Surrogate-model predictions

compound  functional  remark  ideal work of separation [J/m^2]
P21/m HfTe3(001) on P63/mmc Tm(0001)  ML-estimated r2SCAN+rVV10  -  2.14
Ni3N(0001)/InSe(0001) [P-6m2] junction  ML-estimated r2SCAN+rVV10  this method failed a lab check: work of separation  1.23